Neural-network predictions for known or invented materials (not first-principles results):

[ML-r2SCAN] Pd3Ba on top of a-HfO2 (remark: a learned potential made the glass; this method failed a lab check): effective work function = 3.84 eV
[ML-r2SCAN] crystalline HfTi on top of a-HfO2 (remark: a learned potential made the glass; this method failed a lab check): effective work function = 3.59 eV